Machine-learning estimates, not calculations

With ML-estimated r2SCAN+rVV10, we obtain for Pm3̄m LaPd₃(100) grown on Fm3̄m Ir(100) a work of separation (WoS) of 4.5 J/m^2.